These calculated values have been blurred a little, so none is exact

monoclinic HfO2 (space group P21/c), S on O's site next to S on O's site by approximate HSE06 (remark: a level of S_O–S_O may be missing) -> trap level E$_{t}$ − E$_{v}$ (+2/0) 2.66 eV